Learned estimates of DFT results for real and hypothetical materials

Calculations on Li6Al2O7 (P-1) with ML-r2SCAN yield a mass density of 2.42 g/cm³. Calculations on NiCu4Ag (F-43m) with ML-r2SCAN yield a mass density of 9.5 g/cm³. Calculations on orthorhombic Pt3Zn13 (#38) with ML-r2SCAN yield a mass density of 10.5 g/cm³. Calculations on tetragonal Cu12Au3Zn (#123) with ML-PBEsol yield a mass density of 11.8 g/cm³. With ML-r2SCAN, we obtain for monoclinic VN2S6 (#5) a mass density of 2.37 g/cm³. Calculations on orthorhombic VF2 (#31) with ML-r²SCAN+U+rVV10 yield a mass density of 4.01 g/cm³. With ML-HSE06, we obtain for orthorhombic MgMnN2 (#31) a mass density of 4.11 g/cm³. Calculations on rhombohedral Ca2BaNi9 (#166) with ML-r2SCAN yield a mass density of 6.81 g/cm³. Calculations on trigonal V2La3 (#164) with ML-LDA yield a mass density of 6.73 g/cm³. With ML-r2SCAN, we obtain for tetragonal TlCu2AsO4 (#121) a mass density of 6.78 g/cm³. Calculations on LiUSiO5 (C2/c) with ML-r2SCAN yield a mass density of 5.52 g/cm³. Calculations on monoclinic Au2CdSiO4 (#7) with ML-r2SCAN yield a mass density of 8.31 g/cm³. Calculations on Ba7Hf(BO3)6 (R-3) with ML-r2SCAN yield a mass density of 5.15 g/cm³. With ML-r2SCAN, we obtain for CaY5Ir6 (Fd-3m) a mass density of 11.4 g/cm³. Calculations on RbInMo2O8 (P-3m1) with ML-r2SCAN yield a mass density of 3.85 g/cm³. With ML-r2SCAN, we obtain for tetragonal TaHg2Ga (#123) a mass density of 14.2 g/cm³.